Output of a DFT surrogate for known or invented materials:

* monoclinic LuAsO₄ [No. 13], substitutional praseodymium impurity at the lutetium site (Pr(Lu)), under the most favorable growth conditions for the defect: ML-r2SCAN with HSE06 band edges (remark: further charges may be stable) defect formation energy E^f for a mid-gap Fermi level 0.43 eV
* Os(0001) on B-ended Ta₂B(001) (CuAl2 structure): ML-r2SCAN+rVV10 (remark: this method failed a lab check) ideal work of separation 5.55 J/m^2
* CaPbO3 [R-3]: ML-r²SCAN estimated E_gap 1.97 eV
* tetragonal GaSiSb [No. 111]: ML-r2SCAN+rVV10 bulk elastic modulus 64 GPa
* Hg0.5625Zn0.4375S/AlAs0.625P0.375 on In0.875Al0.125P(001): ML-HSE06 with spin–orbit coupling (remark: this method failed a lab check) valence band offset Ev(Hg₀.₅₆₂₅Zn₀.₄₃₇₅S) − Ev(AlAs₀.₆₂₅P₀.₃₇₅) -0.41 eV
* cubic Mo₃Si [No. 223], (111) face: ML-GGA-PBEsol WF 4.22 eV
* trigonal Mn₂SnN₂ [No. 164]: ML-HSE estimated E_gap 0.00 eV
* Ho2NBr3 [Pbcn], (110) surface: ML-r2SCAN+rVV10 (remark: 4f levels left out) ionization potential 6.61 eV
* H-terminated diamond(001)–VPt₃ interface: ML-r²SCAN interface energy 2.07 J/m^2
* cubic Mn₂O₃ [No. 206], vacant oxygen site (Va(O)): ML-HSE (remark: further charges may be stable) acceptor ionization energy (0/1−) 1.79 eV
* Y0.5Bi0.5ScO3/La0.5Bi0.5InO3 on CaTiO3(001): an ML model of a dielectric-dependent hybrid with spin–orbit coupling (remark: this method failed a lab check) conduction band offset Ec(La₀.₅Bi₀.₅InO₃) − Ec(Y₀.₅Bi₀.₅ScO₃) -0.39 eV
* tetragonal In₂NP [No. 115], (100) face: ML-r²SCAN ionization potential 5.22 eV